Estimates for ideal, clean interfaces

ML-r2SCAN+rVV10 predicts that tetragonal CuAu(101) on cubic Co2MnSi(110) has a work of separation of 3.02 J/m².
ML-r2SCAN+rVV10 predicts that cubic Pt(100) on cubic Ta3Al2C(100) has a work of separation of 5.74 J/m².
ML-r2SCAN+rVV10 gives Cmcm Pd3S(001) on F-43m YNiSb(110) (remark: this method failed a lab check: work of separation) a work of separation of 2.66 J/m².
ML-r2SCAN+rVV10 predicts that cubic Li(110) on tetragonal TiAl3(112) has a work of separation of 1.64 J/m².
ML-r2SCAN+rVV10 gives Ag(111) on V-ended SrVO3(001) (cubic perovskite structure) (remark: this method has passed no lab check, and failed one on pairs that react) a work of separation of 0.95 J/m².
ML-r2SCAN+rVV10 gives C2/m AlNbO4(001) on Cm ScAl3N4(010) [wurtzite (11-20)] a work of separation of 1.29 J/m².
ML-r2SCAN+rVV10 gives Pm-3m YPd3(111) on P63/mmc K3As(10-10) (remark: this method failed a lab check: work of separation) a work of separation of 1.11 J/m².
ML-r2SCAN+rVV10 predicts that Fd-3m NdMg2(100) on P4/mmm TiAlN2(110) [rock salt (100)] has a work of separation of 1.6 J/m².
ML-r2SCAN+rVV10 predicts that I41/a BaMoO4(101) on P42/mnm ZnF2(101) has a work of separation of 0.71 J/m².
ML-r2SCAN+rVV10 gives Fd-3m ZnCr2O4(110) on P-3m1 La2O3(0001) a work of separation of 1.38 J/m².
ML-r2SCAN+rVV10 gives P6/mmm TaB2(0001) on P6/mmm ThNi2(10-11) a work of separation of 4.14 J/m².
ML-r2SCAN+rVV10 gives Pmn21 WTe2(001) on Pnma TcP3(100) (remark: this method failed a lab check: work of separation) a work of separation of 0.39 J/m².